Task: estimate the ML-hybrid DFT (HSE06) result for interstitial aluminum (Al(i)) in ordered Ga0.5Al0.5P [I-42d] (remark: further charges may be stable).
Answer: transition level above valence band (+1/0) 2.25 eV

Task: estimate the ML-hybrid DFT (HSE06) result for a zinc antisite on the tellurium site (ZnTe) in beryllium zinc telluride BeZnTe2 [P-4m2] (remark: further charges may be stable).
Answer: transition level above valence band (+1/0) 0.94 eV

Task: estimate the ML-hybrid DFT (HSE06) result for germanium substituting for gallium (GeGa) in Cu3Ga3O14SbSi2 [P321] (remark: further charges may be stable).
Answer: transition level above valence band (+1/0) 3.40 eV

Q: What does ML-r2SCAN with HSE06 band edges give for Nb on Mg's site in SrLaMgTaO6 [Pc] (remark: further charges may be stable)?
A: The transition level above valence band (+1/0) is 4.64 eV.

Task: estimate the ML-r2SCAN+rVV10 with HSE06 band edges result for oxygen substituting for sulfur (OS) in cesium lutetium manganese sulfide CsLuMnS3 [Cmcm] (remark: further charges may be stable).
Answer: transition level above valence band (+1/0) 0.26 eV

Task: estimate the ML-DD-RSH-CAM result for In on As's site in As2Se3 [P-6] (remark: further charges may be stable).
Answer: transition level above valence band (+1/0) 0.30 eV

Q: What does ML-hybrid DFT (HSE06) give for zirconium substituting for hafnium (ZrHf) in t-HfO2 (remark: further charges may be stable)?
A: The transition level above valence band (+1/0) is 0.90 eV.

Task: estimate the ML-hybrid DFT (HSE06) result for La on Sr's site in Sr2LaNbO6 [C2] (remark: further charges may be stable).
Answer: transition level above valence band (+1/0) 4.27 eV

Task: estimate the ML-r2SCAN with HSE06 band edges result for Si on Fe's site in CuFeCr4Se8 [F-43m] (remark: further charges may be stable).
Answer: transition level above valence band (+1/0) 0.85 eV

Task: estimate the ML-r2SCAN with HSE06 band edges result for an oxygen-site vacancy (VO) in MgO6Sr2Te [Fm-3m] (remark: further charges may be stable).
Answer: transition level above valence band (+1/0) 2.16 eV

Q: What does ML-hybrid DFT (HSE06) give for nickel substituting for zinc (NiZn) in barium zinc oxide Ba3Zn2O5 [Pbcn] (remark: further charges may be stable)?
A: The transition level above valence band (+1/0) is 1.12 eV.

Task: estimate the ML-DD-RSH-CAM result for a vanadium-site vacancy (v(V)) in K3O3SV [P21/m] (remark: further charges may be stable).
Answer: transition level above valence band (+1/0) 4.11 eV